Machine-learning estimates, not calculations

| crystal | symmetry | case | method | remark | result |
|---|---|---|---|---|---|
| 4H-silicon carbide | P6<sub>3</sub>mc | Ga substitutional on Si paired with a Ta substitutional on C (GaSi–TaC) | estimated HSE06 | - | complex binding energy (neutral defects, isolated defects minus complex) 3.37 eV |
| tetragonal zirconium dioxide | - | Fe diffusing interstitially, neutral | ML-HSE06 | - | migration barrier 1.36 eV |
| wurtzite gallium nitride | - | Br substitutional on N paired with a Lu substitutional on Ga (BrN–LuGa) | surrogate HSE06 | - | complex binding energy (Fermi energy at the conduction band edge, isolated defects minus complex) 0.13 eV |
| cubic aluminum arsenide | - | Mo substitutional on Al paired with O at an interstitial site (Mo<sub>Al</sub>–O<sub>i</sub>) | ML-predicted HSE06 | - | complex binding energy (neutral defects, isolated defects minus complex) 0.27 eV |
| diamond cubic Si | Fd-3m | Sb on Si's site next to interstitial Li | ML-estimated HSE06 | - | complex binding energy (Sb<sub>Si</sub><sup>+1</sup> + Li<sub>i</sub><sup>+1</sup> ⇌ (Sb<sub>Si</sub>–Li<sub>i</sub>)<sup>+2</sup>, isolated defects minus complex) -0.4 eV |
| ordered ferroelectric HZO | - | Te diffusing interstitially, -2 charge state | ML-r2SCAN | - | migration barrier 1.19 eV |
| monoclinic HfO2 | P21/c | P on O's site next to Sc on Hf's site | estimated HSE06 | shallow levels aren't counted | transition level ε(+2/0) measured from the VBM 2.73 eV |
| InGaZnO4 | P2/m | O on Ga's site next to Y on In's site, an ordered alloy | ML-predicted HSE06 | - | complex binding energy (O<sub>Ga</sub><sup>-1</sup> + Y<sub>In</sub><sup>0</sup> ⇌ (O<sub>Ga</sub>–Y<sub>In</sub>)<sup>-1</sup>, isolated defects minus complex) 0.47 eV |
| zinc-blende ZnSe | - | Sb diffusing interstitially, -1 charge state | ML-predicted r2SCAN | - | migration barrier 0.73 eV |
| diamond-cubic carbon | - | vacancy-mediated Sc diffusion on the C sublattice, -1 charge state | ML-r2SCAN | - | migration barrier 8.82 eV |
| bixbyite indium(III) oxide | - | Se substitutional on O paired with a Si substitutional on In (SeO–SiIn) | surrogate HSE06 | shallow levels aren't counted | transition level ε(+5/+3) measured from the VBM 0.65 eV |
| Ga2O3 | C2/m | Pd migration by the interstitial mechanism, β-phase, charge 0 | ML-predicted HSE06 | - | migration barrier 0.4 eV |
| wurtzite aluminum nitride | P6<sub>3</sub>mc | Mg substitutional on Al paired with a Mn substitutional on Al (MgAl–MnAl) | ML-predicted HSE06 | - | complex binding energy (Mg<sub>Al</sub><sup>-1</sup> + Mn<sub>Al</sub><sup>+1</sup> ⇌ (Mg<sub>Al</sub>–Mn<sub>Al</sub>)<sup>0</sup>, isolated defects minus complex) 0.68 eV |
| Ge | Fd-3m | K migration by the interstitial mechanism, diamond-cubic, charge +1 | estimated HSE06 | - | migration barrier 1.36 eV |
| beta-Si3N4 | P63/m | Fe on Si's site next to Hf on Si's site | ML-HSE06 | shallow levels aren't counted | transition level ε(-1/-2) measured from the VBM 3.73 eV |
| zircon-type hafnium silicate | - | Nb diffusing interstitially, +5 charge state | estimated r2SCAN | - | migration barrier 1.2 eV |